# Values estimated by a neural network for known or invented materials (not first-principles results)

With ML-r2SCAN with HSE06 band edges, we obtain for the AlN(000-1)/ZrOs interface (remark: this method failed a lab check) an n-type Schottky barrier height of 2.60 eV.
With ML-r2SCAN with HSE06 band edges, we obtain for the AlN(000-1)/ScB2 interface (remark: this method failed a lab check) an n-type Schottky barrier height of 0.42 eV.
With ML-r2SCAN with HSE06 band edges, we obtain for the c-BN(110)/NbGa3 interface (remark: this method failed a lab check) an n-type Schottky barrier height of 2.82 eV.
With ML-r2SCAN with HSE06 band edges, we obtain for the H-terminated diamond(111)/VPd2 interface (remark: this method failed a lab check) an n-type Schottky barrier height of 4.61 eV.
With ML-r2SCAN with HSE06 band edges, we obtain for BaSi6 on Si(111), with segregated Be (remark: this method failed a lab check) an n-type Schottky barrier height of 0.70 eV.
Calculations on the N-terminated diamond(100)/Rh2P interface with ML-r2SCAN with HSE06 band edges (remark: this method failed a lab check) yield an n-type Schottky barrier height of 3.27 eV.
With ML-r2SCAN with HSE06 band edges, we obtain for the c-BN(110)/Ti5Sn3 interface (remark: this method failed a lab check) an n-type Schottky barrier height of 3.08 eV.
Calculations on the c-BN(001)/NbGa3 interface with ML-r2SCAN with HSE06 band edges (remark: this method failed a lab check) yield an n-type Schottky barrier height of 3.10 eV.
With ML-r2SCAN with HSE06 band edges, we obtain for the 3C-SiC(100)/ZrRu interface (remark: this method failed a lab check) an n-type Schottky barrier height of 0.43 eV.
With ML-r2SCAN with HSE06 band edges, we obtain for the CdSe(10-10)/Nb2AlC interface (remark: this method failed a lab check) an n-type Schottky barrier height of -0.22 eV.
Calculations on the InGaP2(001)/Nb6C5 interface with ML-r2SCAN with HSE06 band edges (remark: this method failed a lab check) yield an n-type Schottky barrier height of 0.67 eV.
With ML-r2SCAN with HSE06 band edges, we obtain for the CdZnTe2(001)/Pt3In interface (remark: this method failed a lab check) an n-type Schottky barrier height of 0.73 eV.
With ML-r2SCAN with HSE06 band edges, we obtain for the Ge(110)/PdAs2 interface (remark: this method failed a lab check) an n-type Schottky barrier height of 0.62 eV.
Calculations on the GaN(10-10)/VGe2 interface with ML-r2SCAN with HSE06 band edges (remark: this method failed a lab check) yield an n-type Schottky barrier height of 0.75 eV.
Calculations on the H-terminated diamond(111)/CoAl interface with ML-r2SCAN with HSE06 band edges (remark: this method failed a lab check) yield an n-type Schottky barrier height of 4.75 eV.
Calculations on the BAs(001)/Er5Ga3 interface with ML-r2SCAN with HSE06 band edges (remark: this method failed a lab check; 4f levels left out) yield an n-type Schottky barrier height of 0.95 eV.
Calculations on LuB2 on Si(111), with segregated As with ML-r2SCAN with HSE06 band edges (remark: this method failed a lab check) yield an n-type Schottky barrier height of 0.29 eV.
Calculations on the InAs(110)/Rh2P interface with ML-r2SCAN with HSE06 band edges (remark: this method failed a lab check) yield an n-type Schottky barrier height of -0.43 eV.
With ML-r2SCAN with HSE06 band edges, we obtain for the BP(001)/TaB interface (remark: this method failed a lab check) an n-type Schottky barrier height of 1.17 eV.
With ML-r2SCAN with HSE06 band edges, we obtain for the InP(110)/PtSn interface (remark: this method failed a lab check) an n-type Schottky barrier height of 0.42 eV.
Calculations on the GaN(10-10)/TaB interface with ML-r2SCAN with HSE06 band edges (remark: this method failed a lab check) yield an n-type Schottky barrier height of 0.81 eV.
With ML-r2SCAN with HSE06 band edges, we obtain for the Ge(100)/ScCu interface (remark: this method failed a lab check) an n-type Schottky barrier height of 0.23 eV.
Calculations on the H-terminated diamond(111)/YB12 interface with ML-r2SCAN with HSE06 band edges (remark: this method failed a lab check) yield an n-type Schottky barrier height of 4.67 eV.
With ML-r2SCAN with HSE06 band edges, we obtain for the CdS(0001)/NiAl interface (remark: this method failed a lab check) an n-type Schottky barrier height of 0.09 eV.
With ML-r2SCAN with HSE06 band edges, we obtain for Ti3AlC2 on Si(110), with segregated Pt (remark: this method failed a lab check) an n-type Schottky barrier height of 0.51 eV.
Calculations on the InGaAs2(001)/IrO2 interface with ML-r2SCAN with HSE06 band edges (remark: this method failed a lab check) yield an n-type Schottky barrier height of 0.17 eV.
With ML-r2SCAN with HSE06 band edges, we obtain for the β-Ga2O3(001)/CrP2 interface (remark: this method failed a lab check) an n-type Schottky barrier height of 0.73 eV.
Calculations on the CdZnTe2(001)/V2AlC interface with ML-r2SCAN with HSE06 band edges (remark: this method failed a lab check) yield an n-type Schottky barrier height of 0.66 eV.
With ML-r2SCAN with HSE06 band edges, we obtain for the CdSe(0001)/NbNi3 interface (remark: this method failed a lab check) an n-type Schottky barrier height of -0.34 eV.
Calculations on the ZnTe(110)/MgAu interface with ML-r2SCAN with HSE06 band edges (remark: this method failed a lab check) yield an n-type Schottky barrier height of 1.06 eV.
Calculations on the GaN(0001)/ZrRu interface with ML-r2SCAN with HSE06 band edges (remark: this method failed a lab check) yield an n-type Schottky barrier height of 0.67 eV.
With ML-r2SCAN with HSE06 band edges, we obtain for the N-terminated diamond(111)/Lu3Si5 interface (remark: this method failed a lab check) an n-type Schottky barrier height of 1.87 eV.